Machine-learning estimates (not simulated directly).

[ML-r2SCAN+rVV10 with HSE06 band edges] La(001) on LaPO4(010) (monazite structure): Schottky barrier Φ_n = 2.09 eV
[ML-r2SCAN+rVV10 with HSE06 band edges] Sn (100) bonded to BaSO4 (001): Schottky barrier Φ_n = 4.18 eV
[ML-r2SCAN+rVV10 with HSE06 band edges] Ni (001) bonded to CaWO4 (001): Schottky barrier Φ_n = 1.37 eV
[ML-r2SCAN+rVV10 with HSE06 band edges] CuPd (110) bonded to quartz-type SiO2 (0001): Schottky barrier Φ_n = 2.61 eV
[ML-r2SCAN+rVV10 with HSE06 band edges] Cd(0001) on InTaO4(010) (wolframite structure): Schottky barrier Φ_n = 1.85 eV
[ML-r2SCAN+rVV10 with HSE06 band edges] Mg (0001) bonded to NaTaO3 (001): Schottky barrier Φ_n = -0.16 eV
[ML-r2SCAN+rVV10 with HSE06 band edges] Pb (111) bonded to SrF2 (110): Schottky barrier Φ_n = 3.95 eV
[ML-r2SCAN+rVV10 with HSE06 band edges] Ru (0001) bonded to CaTiO3 (001): Schottky barrier Φ_n = 0.29 eV
[ML-r2SCAN+rVV10 with HSE06 band edges] Al(111) on WO3(010) (monoclinic tungsten trioxide structure): Schottky barrier Φ_n = -0.11 eV
[ML-r2SCAN+rVV10 with HSE06 band edges] Ir (111) bonded to Sc2O3 (110): Schottky barrier Φ_n = 2.77 eV
[ML-r2SCAN+rVV10 with HSE06 band edges] Mo(110) on Y2O3(110) (bixbyite structure): Schottky barrier Φ_n = 1.75 eV
[ML-r2SCAN+rVV10 with HSE06 band edges] Na(110) on TiO2(001) (anatase structure): Schottky barrier Φ_n = -0.11 eV
[ML-r2SCAN+rVV10 with HSE06 band edges] La (001) bonded to SrO (110): Schottky barrier Φ_n = 0.50 eV
[ML-r2SCAN+rVV10 with HSE06 band edges] Pd(001) on Y2SiO5(001) (X2 oxyorthosilicate structure): Schottky barrier Φ_n = 3.92 eV
[ML-r2SCAN+rVV10 with HSE06 band edges] Fe (110) bonded to corundum-type Ga2O3 (11−20): Schottky barrier Φ_n = 0.69 eV
[ML-r2SCAN+rVV10 with HSE06 band edges] Ag (111) bonded to Si-terminated La2SiO5 (010): Schottky barrier Φ_n = 2.43 eV
[ML-r2SCAN+rVV10 with HSE06 band edges] AgMg (110) bonded to Sn-terminated CaSnO3 (010): Schottky barrier Φ_n = 0.74 eV
[ML-r2SCAN+rVV10 with HSE06 band edges] Pt3Sn(111) on Al2O3(11−20) (corundum structure): Schottky barrier Φ_n = 3.69 eV
[ML-r2SCAN+rVV10 with HSE06 band edges] Bi (0001) bonded to MgTiO3 (0001): Schottky barrier Φ_n = 2.55 eV
[ML-r2SCAN+rVV10 with HSE06 band edges] Pt (111) bonded to V2O5 (001): Schottky barrier Φ_n = 0.50 eV
[ML-r2SCAN+rVV10 with HSE06 band edges] Ga(010) on HfO2(210) (polar orthorhombic hafnia structure): Schottky barrier Φ_n = 2.37 eV
[ML-r2SCAN+rVV10 with HSE06 band edges] Bi (0001) bonded to Y2Si2O7 (111): Schottky barrier Φ_n = 3.00 eV
[ML-r2SCAN+rVV10 with HSE06 band edges] CuAu(101) on GeO2(100) (rutile structure): Schottky barrier Φ_n = -0.24 eV
[ML-r2SCAN+rVV10 with HSE06 band edges] Os (0001) bonded to LaAlO3 (10−10): Schottky barrier Φ_n = 2.25 eV